Surrogate-model predictions

## cubic CoSi(110)/hexagonal Nb<sub>2</sub>GaC(10-10)
estimated r²SCAN+rVV10 results
work of separation per unit area: 2.69 J m⁻²

## film of Pt<sub>3</sub>Sn(111) on Mg-terminated MgB<sub>2</sub>(0001)
estimated r²SCAN+rVV10 results
remark: this method has passed no lab check, and failed one on pairs that react
interface separation energy: 3.44 J m⁻²

## cubic Cu(111)/rhombohedral NaTmS<sub>2</sub>(0001)
estimated r²SCAN+rVV10 results
remark: this method failed a lab check: work of separation
work of separation per unit area: 0.42 J m⁻²

## hexagonal WB<sub>2</sub>(0001)/cubic BeTe(111)A
estimated r²SCAN+rVV10 results
remark: this method failed a lab check: work of separation
work of separation per unit area: 2.37 J m⁻²

## orthorhombic Ca<sub>2</sub>Ge(100)/tetragonal AgInTe<sub>2</sub>(001)
estimated r²SCAN+rVV10 results
work of separation per unit area: 1.78 J m⁻²

## tetragonal Bi<sub>2</sub>O<sub>2</sub>Te(112)/cubic Ge(110)
estimated r²SCAN+rVV10 results
work of separation per unit area: 0.91 J m⁻²

## hexagonal AlTi<sub>4</sub>N<sub>3</sub>(0001)/cubic Ag(100)
estimated r²SCAN+rVV10 results
work of separation per unit area: 3.27 J m⁻²

## hexagonal Ti<sub>3</sub>Al(10-10)/cubic HfO<sub>2</sub>(111)
estimated r²SCAN+rVV10 results
remark: this method failed a lab check: work of separation
work of separation per unit area: 2.1 J m⁻²